# ML estimates for real and hypothetical materials (not simulated directly)

Crystal & Space group & Method & Permittivity at 633 nm (ε2) \\
\hline
ThYZnGe & F$\bar{4}$3m & ML-r²SCAN & 22 \\
LaCoN$_{2}$ & Amm2 & ML-r²SCAN & 10 \\
Pt9Al2Sb & P4/mmm & ML-r²SCAN & 39 \\
CoGe & P6/mmm & ML-r²SCAN & 14 \\
PdAg2F & P-6m2 & ML-r²SCAN & 9 \\
Ba$_{3}$Sr$_{6}$Tb$_{3}$Zn & P$\bar{1}$ & ML-r²SCAN & 10 \\
Y4Mg2Mn2AuO & R3m & ML-r²SCAN & 14 \\
Ca$_{12}$Lu$_{3}$In$_{15}$Mo$_{2}$W$_{6}$ & P4/mmm & ML-r²SCAN & 20 \\
Ag$_{2}$As$_{2}$Se$_{5}$ & C2/m & ML-r2SCAN+rVV10 & 7 \\
Ba3AgAs4 & Immm & ML-r2SCAN+rVV10 & 7 \\
Sc8CGe3Se3 & R-3m & ML-r²SCAN & 13 \\
Zn$_{2}$BPd$_{17}$Pt$_{4}$ & R$\bar{3}$m & ML-r²SCAN & 18 \\
YAsS & Pnma & ML-r²SCAN & 14 \\
Ba4MgZnNiAuN2 & P-31m & ML-r²SCAN & 7 \\
Sr2Ca4Ta2CoPd3 & P-3m1 & ML-r²SCAN & 13 \\
Mg$_{3}$Ni$_{4}$Zn$_{7}$ & C2/m & ML-r²SCAN & 19 \\